{"formula": "ZrNi", "sg": "P4/nmm", "case": "Ni and Zr on each other's sites, charge: 0", "xc": "ML-DFT-r2SCAN", "total energy change on exchanging the positions of two nearby atoms [eV]": 2.91}
{"formula": "TlY7Pa8S32", "sg": "P2, #3", "xc": "ML-HSE06+D3", "predicted energy gap [eV]": 1.51}
{"formula": "Sr2GdF7", "sg": "P21/c, #14", "case": "absolute temperature 300 K", "xc": "ML-r²SCAN+rVV10", "lattice thermal conductivity κ_pure of isotopically pure material [W/m·K]": 2.07}
{"formula": "SrGeF6", "sg": "R-3m, #166", "case": "fluorine vacancy", "xc": "ML-DD-RSH-CAM", "remark": "further charges may be stable", "ε(0/1-) − Ev [eV]": 8.69}
{"formula": "HfB2(11-20) covered by WSi2(101), coincidence cell 3", "xc": "ML-r²SCAN+rVV10", "remark": "this method failed a lab check", "work of interfacial separation [J/m^2]": 3.69}
{"formula": "CaTi2O4(001) deposited on Cu2ZnSnS4(100)", "xc": "ML-r²SCAN+rVV10 with HSE06 band edges", "remark": "this method failed a lab check", "Schottky barrier height for electrons [eV]": 0.53}
{"formula": "monolayer SnSe2 on Ga(010)", "xc": "ML-r²SCAN+rVV10", "work of separation without relaxation [J/m^2]": 4.60}
{"formula": "La5Zn2Ag5Ge3Se15", "sg": "P21/m, #11", "xc": "ML-r²SCAN and r²SCAN+rVV10", "static dielectric constant": 23.1}
{"formula": "Na3La2NpTe6", "sg": "C2/m", "case": "(001) surface", "xc": "ML-r²SCAN+rVV10", "surface formation energy [J/m^2]": 0.45}
{"formula": "AgAl5Te8", "sg": "C2, #5", "xc": "ML-r²SCAN+rVV10", "formation energy per atom [eV per atom]": -0.48}
{"formula": "Sr8Cr7TeO32", "sg": "P1, #1", "xc": "ML-DFT-r2SCAN", "predicted energy gap [eV]": 3.00}
{"formula": "La2Mn2GeSi", "sg": "P4mm, #99", "xc": "ML-DFT-r2SCAN", "B0 [GPa]": 62}